Estimated by a model fitted to DFT

{"formula": "Imma NiFe2O4(100) [spinel (110)] on R-3m CuAlO2(01-12)", "xc": "ML-predicted r²SCAN+rVV10", "interface separation energy [J/m^2]": 1.37}
{"formula": "tetragonal V3B2(100) on a hexagonal ZnO(10-10) substrate", "xc": "ML-predicted r²SCAN+rVV10", "remark": "this method failed a lab check: work of separation", "interface separation energy [J/m^2]": 2.82}
{"formula": "Pnma SrCaSi(101) on C2/c LuNbO4(110)", "xc": "ML-predicted r²SCAN+rVV10", "interface separation energy [J/m^2]": 1.79}
{"formula": "hexagonal ScB2(0001) on a monoclinic InGa3N4(010) [wurtzite (11-20)] substrate", "xc": "ML-predicted r²SCAN+rVV10", "remark": "this method failed a lab check: work of separation", "interface separation energy [J/m^2]": 3.25}